# Learned estimates of DFT results for known or invented materials (not simulated directly)

With ML-r2SCAN meta-GGA, we obtain for Bi<sub>7</sub>P<sub>9</sub>O<sub>24</sub> (P1) a bulk modulus K of 32.5 GPa.